SrNiSi (space group Pnma), Sr and Ni on each other's sites, charge: 0
functional: ML-r²SCAN
energy to exchange two nearby atoms: 3.49 eV